Machine-learning estimates, not calculations

According to surrogate r2SCAN+rVV10, a film of Mo3Si(100) on Ta(110) has a W_sep of 4.78 J/m2.

According to surrogate r2SCAN+rVV10, a film of YSi(111) on Th(111) has a W_sep of 2.04 J/m2.

According to surrogate r2SCAN+rVV10, a film of monoclinic MoO2(010) on YB2(11-20) has a W_sep of 2.14 J/m2.

At the surrogate r2SCAN+rVV10 level, Im-3m Na(110) on R-3m Sb(0001) shows a W_sep of 0.69 J/m2.

At the surrogate r2SCAN+rVV10 level, a film of V2C(010) on Co2B(101) shows a W_sep of 4.97 J/m2.

At the surrogate r2SCAN+rVV10 level, a film of Ag2F(10-10) on rhombohedral InSe(0001) (remark: this method failed a lab check: work of separation) shows a W_sep of 0.52 J/m2.

According to surrogate r2SCAN+rVV10, a film of Rh(110) on CoGe(100) has a W_sep of 4.73 J/m2.

According to surrogate r2SCAN+rVV10, Pnma Ba3GeO(010) on Fm-3m Cs2ZrCl6(100) has a W_sep of 0.66 J/m2.

At the surrogate r2SCAN+rVV10 level, Ca(111) in contact with NiSi(011) (remark: this method has passed no lab check, and failed one on pairs that react) shows a W_sep of 2.65 J/m2.

At the surrogate r2SCAN+rVV10 level, a film of Ni3N(11-21) on hexagonal NbN(10-10) shows a W_sep of 2.54 J/m2.

According to surrogate r2SCAN+rVV10, P-6m2 LiPd(10-11) on Fd-3m NdPt2(110) has a W_sep of 2.55 J/m2.

At the surrogate r2SCAN+rVV10 level, P-3m1 SrMg2N2(0001) on R-3m RbTbSe2(0001) shows a W_sep of 0.24 J/m2.